Predictions of a model fitted to DFT (not first-principles results):

[ML-r2SCAN+rVV10, quasi-harmonic to first order] orthorhombic CaTi4N5 [Immm, #71]: mean linear thermal expansion coefficient at 300 K from r2SCAN = 8.8 ppm/K
[ML-r2SCAN+rVV10] tetragonal BeSiSb2 (211) [I-42d, #122]: surface formation energy = 0.99 J/m²
[ML-r2SCAN with HSE06 band edges] MnSi contact on BAs(110) (remark: this method failed a lab check): n-type barrier height = 1.39 eV
[ML-r2SCAN+U+rVV10 and HSE06] triclinic MnInF3 [P-1, #2]: ion-clamped dielectric constant = 3.89
[ML-DFT (r2SCAN)] amorphous Zr47Nb20Ta24Ni9 (remark: a learned potential made the glass): formation energy E_f = 0.11 eV/atom
[ML-r2SCAN+rVV10] two-layer Cu3Te2O6I2 slab (remark: this method failed a lab check): reversible work of separation per unit interface area = 0.266 J/m²
[ML-r2SCAN+rVV10 with HSE06 band edges] NaInS2(10-14) on a CuScO2(10-10) substrate: band offset VBM(NaInS2) − VBM(CuScO2) = -0.51 eV
[ML-r2SCAN+rVV10] trigonal LiSc3Ge3Se10 [P-3m1, #164]: modulus of rigidity (G) = 17.7 GPa